* PdCr2Si (I4/mmm): ML-DFT (r2SCAN) V/N 13.5 A^3/atom